Machine-learning estimates for materials that may not exist

ML-DFT-r2SCAN run on triclinic Cu2Fe9SrSe6O12 (space group P-1) finished: ΔE(VB1–VB2) = 0.050 eV
ML-r²SCAN+rVV10 run on monoclinic AlInMgTe2Se2 (space group C2) finished: ΔE(VB1–VB2) = 0.121 eV
ML-r²SCAN+rVV10 run on Na8Sb2S (space group C2/m) finished: ΔE(VB1–VB2) = 0.032 eV
ML-r²SCAN+rVV10 run on rhombohedral AuCs2Fr3Sb2 (space group R-3m) finished: ΔE(VB1–VB2) = 0.086 eV